{"formula": "amorphous W89Ti11 oxynitride with 5% N", "xc": "ML-r²SCAN with HSE06's shift", "remark": "a learned potential made the glass; this method failed a lab check", "predicted Tauc gap [eV]": 3.79}
{"formula": "glassy Ba0.48Zr0.32Si0.1Al0.1O1.47", "xc": "ML-r²SCAN+rVV10", "remark": "a learned potential made the glass", "Young's modulus (Y) [GPa]": 61}